ML estimates:

Task: estimate the ML-r2SCAN+rVV10 result for glassy 62.8In2O3-26.4ZnO-8.3SnO2-2.5Ga2O3 (mol%) (remark: a learned potential made the glass).
Answer: density 6.70 g/cm³

Task: estimate the ML-r2SCAN+rVV10 result for glassy S53Te47 (remark: a learned potential made the glass).
Answer: density 4.20 g/cm³

Task: estimate the ML-r2SCAN+rVV10 result for amorphous Al54Nb30Hf16 oxide (remark: a learned potential made the glass).
Answer: density 4.89 g/cm³

Q: What does ML-r2SCAN+rVV10 give for glassy Ga15In9Ge9S67 (remark: a learned potential made the glass)?
A: The density is 3.24 g/cm³.

Task: estimate the ML-r2SCAN+rVV10 result for glassy Si53Te47 (remark: a learned potential made the glass).
Answer: density 4.00 g/cm³

Q: What does ML-r2SCAN+rVV10 give for glassy Si24As8Te68 (remark: a learned potential made the glass)?
A: The density is 4.68 g/cm³.

Task: estimate the ML-DFT (r2SCAN) result for amorphous Hf46Ir43Nb11 (remark: a learned potential made the glass).
Answer: density 15.15 g/cm³

Task: estimate the ML-r2SCAN+rVV10 result for glassy 89.7SiO2-7.2MgO-3.1Al2O3 (mol%) (remark: a learned potential made the glass).
Answer: density 2.29 g/cm³

Task: estimate the ML-r2SCAN+rVV10 result for amorphous Si55Co36Zr9 oxide (remark: a learned potential made the glass).
Answer: density 3.25 g/cm³

Task: estimate the ML-r2SCAN+rVV10 result for glassy 78.8SnO2-21.2Al2O3 (mol%) (remark: a learned potential made the glass).
Answer: density 5.70 g/cm³

Q: What does ML-r2SCAN+rVV10 give for amorphous Hf51P34Ti15 oxide (remark: a learned potential made the glass)?
A: The density is 5.81 g/cm³.

Q: What does ML-DFT (r2SCAN) give for amorphous Fe72Co16B12 (remark: a learned potential made the glass)?
A: The density is 7.65 g/cm³.

Q: What does ML-r2SCAN+rVV10 give for amorphous Zr60Si40 oxynitride with 25% N (remark: a learned potential made the glass)?
A: The density is 4.43 g/cm³.

Task: estimate the ML-r2SCAN+rVV10 result for amorphous S75W16Ge9 oxide (remark: a learned potential made the glass).
Answer: density 3.57 g/cm³

Task: estimate the ML-r2SCAN+rVV10 result for amorphous Ge6Y73Si21 (remark: a learned potential made the glass).
Answer: density 4.50 g/cm³

Q: What does ML-r2SCAN+rVV10 give for glassy 25In2O3-45ZnO-30SiO2 (mol%) (remark: a learned potential made the glass)?
A: The density is 5.34 g/cm³.